Estimates for ideal, clean interfaces

orthorhombic SrN6(011) covered by hexagonal SrP(10-10) by ML-predicted r2SCAN+rVV10 => work of interfacial separation 0.75 J/m²
WC-type molybdenum phosphide (10-11) covered by tetragonal ditungsten boride (211) by ML-predicted r2SCAN+rVV10 => work of interfacial separation 4.52 J/m²
orthorhombic cobalt sulfarsenide (010) covered by orthorhombic lanthanum scandate (100) by ML-predicted r2SCAN+rVV10 => work of interfacial separation 1.08 J/m²
rutile iridium oxide (101) covered by β-Ta2N(11-2-1) by ML-predicted r2SCAN+rVV10 => work of interfacial separation 4.85 J/m²
tetragonal copper gallium diselenide (110) covered by β-ZrMo2O8(001) by ML-predicted r2SCAN+rVV10 => work of interfacial separation 0.52 J/m²
R-3 ZnPdF6(0001) on Fm-3m Rb2O(111) by ML-predicted r2SCAN+rVV10 => work of interfacial separation 1.7 J/m²
1T'-MoTe2(001) covered by α-MoGe2(001) by ML-predicted r2SCAN+rVV10 => work of interfacial separation 1.37 J/m²
fcc gold(111) covered by B27-TiB(001) by ML-predicted r2SCAN+rVV10 => work of interfacial separation 3.41 J/m²